Output of a DFT surrogate (not simulated directly)

Q: What does ML-r2SCAN+rVV10 give for In(101) bonded to IrO2(101) (rutile structure) (remark: this method failed a lab check)?
A: The work of separation is 2.13 J/m².

Task: estimate the ML-r²SCAN result for InTaFe (P4/nmm).
Answer: formation energy 0.07 eV per atom

Q: What does ML-r²SCAN give for Ru as a dilute alloying solute in cubic Au (Fm-3m)?
A: The heat of solution from its element is 1.41 eV.

Q: What does ML-HSE06 + spin-orbit coupling give for Al0.1875Ga0.8125Sb/Hg0.6875Zn0.3125S0.0625Se0.5625Te0.375 on GaSb(001) (remark: this method failed a lab check)?
A: The hole barrier from the first layer into the second is 0.48 eV.